Neural-network predictions for real and hypothetical materials

formula, space group, theory, remark, top optical phonon [cm-1]
NaCa4B3N6, Im-3m, ML-r²SCAN, without LO-TO splitting, 1754
CaBiAsO6, P-31c, ML-r²SCAN, without LO-TO splitting, 674
Ba3Ti2SO9, "C2/m, monoclinic", ML-r2SCAN+U, without LO-TO splitting, 853
CuGa2AsS2, "I-4m2, tetragonal", ML-r²SCAN, without LO-TO splitting, 339
Rb2Cd(GeO3)2, "R-3m, rhombohedral", ML-r²SCAN, without LO-TO splitting, 837
ScNi2Sn, "Fm-3m, cubic", ML-r²SCAN, without LO-TO splitting, 239
MgSi5Hg6Se17, "Pc, monoclinic", ML-r2SCAN+rVV10, without LO-TO splitting, 476
KZr5Te10, "P4mm, tetragonal", ML-r²SCAN, without LO-TO splitting, 221
K2NbO3F, "I4mm, tetragonal", ML-r²SCAN, without LO-TO splitting, 724
RbBiF4, "Pnma, orthorhombic", ML-r²SCAN, without LO-TO splitting, 438
Ag2Al2TeSe3, "Ccc2, orthorhombic", ML-HSE06, without LO-TO splitting, 379
ZnTeS3, "P2, monoclinic", ML-r2SCAN+rVV10, without LO-TO splitting, 379